## ScAu2Ge in P4/mmm
ML-DFT (r2SCAN) results
Drude plasma frequency: 5.85 eV

## Si<sub>19.3</sub>Ta<sub>12.9</sub>O<sub>61.7</sub>N<sub>6.1</sub> glass
ML-DFT (r2SCAN) results
remark: a learned potential made the glass
estimated electronic band gap taking tail states into account: 3.12 eV

## hexagonal Ba<sub>2</sub>Sn<sub>2</sub>Bi in P6<sub>3</sub>/mmc
ML-DFT (r2SCAN) results
estimated bandgap energy: 0.00 eV

## FrMn2P6O18 in C2/m, neutral O vacancy, O-rich
ML-DFT (r2SCAN) results
defect formation energy: 2.52 eV

## monoclinic BaDyLi$_2$Pd$_2$ in P2$_1$/c
ML-DFT (r2SCAN) results
electron-phonon resistivity at 300 K: 47 uOhm cm

## triclinic C<sub>17</sub>H<sub>16</sub>N<sub>2</sub>O<sub>4</sub>S in P-1
ML-r2SCAN+rVV10 results
remark: without LO-TO splitting
maximum zone-center phonon frequency (no LO-TO splitting): 3214 cm^-1

## monolayer MoSSe (S side down) on V(110)
ML-r2SCAN+rVV10 with HSE06 band edges results
remark: this method failed a lab check
electron injection barrier: 0.77 eV

## tetragonal CsCuMoO<sub>4</sub> in I-4
ML-hybrid DFT (HSE06) results
electronic contribution to the dielectric constant: 3.02

## I-42d ZnSnP2(100) on Pmc21 ScAlN2(010) [wurtzite (10-10)]
ML-r2SCAN+rVV10 results
remark: this method failed a lab check
ideal work of separation: 1.50 J m⁻²

## rhombohedral Sc<sub>3</sub>Rh<sub>4</sub>Al in R-3m
ML-DFT (r2SCAN) results
bulk modulus: 165 GPa

## Ga<sub>24</sub>Al<sub>8.5</sub>Y<sub>8.1</sub>O<sub>55.7</sub>N<sub>3.6</sub> glass
ML-DFT (r2SCAN) results
remark: a learned potential made the glass
estimated electronic band gap taking tail states into account: 3.25 eV

## orthorhombic TmAlO<sub>3</sub> in Pnma
ML-r2SCAN+U and HSE06 results
ε<sub>s</sub>: 15.7

## tetragonal Zr<sub>2</sub>Pt<sub>2</sub>Ti in P4/mbm
ML-DFT (r2SCAN) results
E<sub>form</sub>: -0.92 eV per atom

## orthorhombic La<sub>2</sub>Y<sub>2</sub>Cu<sub>4</sub>NiAs<sub>2</sub> in Amm2
ML-DFT (r2SCAN) results
bulk modulus: 85 GPa

## orthorhombic SbCuPtS<sub>3</sub> in P2<sub>1</sub>2<sub>1</sub>2<sub>1</sub>, Pt<sub>Cu</sub> center
ML-hybrid DFT (HSE06) results
remark: further charges may be stable
trap level E<sub>t</sub> − E<sub>v</sub> (-1/0): 0.77 eV

## cubic RuMo in Pm-3m
ML-DFT (r2SCAN) results
remark: without LO-TO splitting
maximum zone-center phonon frequency (no LO-TO splitting): 168 cm^-1

## hexagonal NaCoO<sub>2</sub> (sodium cobalt oxide) in P6<sub>3</sub>mc
ML-r2SCAN+U results
rigidity modulus: 97 GPa

## tetragonal In<sub>3</sub>AsS<sub>6</sub> in P4<sub>1</sub>2<sub>1</sub>2
ML-r2SCAN+rVV10 results
rigidity modulus: 18.0 GPa

## crystalline YZrC2 on amorphous Al2O3
ML-DFT (r2SCAN) results
remark: a learned potential made the glass; this method failed a lab check
metal gate effective work function: 3.54 eV

## Sc2C in Fd-3m, (111) surface
ML-DFT (r2SCAN) results
surface formation energy: 1.64 J m⁻²

## monoclinic Cd<sub>2</sub>ScTaO<sub>6</sub> in P2<sub>1</sub>/c
ML-DFT (r2SCAN) results
effective hole mass: 3.3 m₀

## SrHfO<sub>3</sub>/KNbO<sub>3</sub> heterostructure (substrate: PbSnO<sub>3</sub>(001))
an ML model of a dielectric-dependent hybrid + spin-orbit coupling results
remark: this method failed a lab check
valence-band offset (SrHfO<sub>3</sub> minus KNbO<sub>3</sub>): -0.65 eV

## O-terminated diamond(110) covered by Yb
ML-DFT (r2SCAN) results
interfacial energy σ: -3.57 J m⁻²

## tetragonal Ba<sub>3</sub>Sb<sub>2</sub> (tribarium diantimonide) in P4/mmm
ML-PBEsol+U results
ε<sub>s</sub>: 22.4